Machine-learning estimates, not calculations

Within ML-predicted r2SCAN+rVV10, rhombohedral PdCoO2 (01-15) on a tetragonal Ta4N5 (100) substrate is found to have a work of interfacial separation of 3.12 J m⁻². hexagonal C (0001) on an orthorhombic SrN6 (113) substrate was studied in ML-predicted r2SCAN+rVV10 (remark: this method failed a lab check: work of separation), where its work of interfacial separation equals 0.25 J m⁻². Within ML-predicted r2SCAN+rVV10, tetragonal Hf3Ge2 (100) on an orthorhombic BaPd (010) substrate is found to have a work of interfacial separation of 1.67 J m⁻². cubic YB12 (110) on a perovskite Ti3AlC (110) substrate was studied in ML-predicted r2SCAN+rVV10, where its work of interfacial separation equals 6.04 J m⁻². hexagonal LaCu2 (10-11) on a CrB-type TaB (001) substrate was studied in ML-predicted r2SCAN+rVV10, where its work of interfacial separation equals 3.09 J m⁻². Within ML-predicted r2SCAN+rVV10, tetragonal Mn2Au (110) on a rhombohedral Sb2TeSe2 (0001) substrate (remark: this method failed a lab check: work of separation) is found to have a work of interfacial separation of 0.89 J m⁻². P6/mmm YB2(11-20) on C2/m Hf2Te(001) was studied in ML-predicted r2SCAN+rVV10, where its work of interfacial separation equals 1.81 J m⁻². Within ML-predicted r2SCAN+rVV10, tetragonal NaMgAs (001) on a cubic ZnGa2O4 (100) substrate is found to have a work of interfacial separation of 1.2 J m⁻². Within ML-predicted r2SCAN+rVV10, P4/mmm BaNb4O6(100) on P-3m1 Ag2F(10-10) is found to have a work of interfacial separation of 2.4 J m⁻². Within ML-predicted r2SCAN+rVV10, orthorhombic Ru2Si (010) on a fcc Au (100) substrate is found to have a work of interfacial separation of 3.08 J m⁻². β-Mo2N (100) on a β′-TaRu (111) substrate was studied in ML-predicted r2SCAN+rVV10, where its work of interfacial separation equals 4.35 J m⁻². Within ML-predicted r2SCAN+rVV10, P63/mmc Zr(0001) on Pm-3m MgPd(100) is found to have a work of interfacial separation of 3.84 J m⁻².